| Formula | Symmetry | Method | Remark | Highest zone-center phonon frequency [cm-1] |
|---|---|---|---|---|
| stannite-type Cu<sub>2</sub>CdGeTe<sub>4</sub> | - | ML-r2SCAN+rVV10 | without LO-TO splitting | 224 |
| Cu<sub>2</sub>Ti<sub>3</sub>P<sub>2</sub>S<sub>12</sub> | P2<sub>1</sub>/c | ML-DFT-HSE06 | without LO-TO splitting | 596 |
| magnesium nitride (Mg<sub>3</sub>N<sub>2</sub>) | C2/m | ML-DFT-r2SCAN | without LO-TO splitting | 649 |
| copper antimony disulfide (CuSbS<sub>2</sub>) | Pnma | ML-r2SCANh | without LO-TO splitting | 354 |
| YV<sub>6</sub>Ge<sub>6</sub> | P6/mmm | ML-DFT-r2SCAN | without LO-TO splitting | 373 |
| C<sub>12</sub>H<sub>16</sub>N<sub>6</sub>O<sub>2</sub> | C2/c | ML-DFT-r2SCAN | without LO-TO splitting | 3287 |
| Mg<sub>2</sub>Ga<sub>2</sub>O<sub>5</sub> | P2/m | ML-DFT-r2SCAN | without LO-TO splitting | 766 |
| SrZnHgF<sub>6</sub> | P312 | ML-DFT-r2SCAN | without LO-TO splitting | 421 |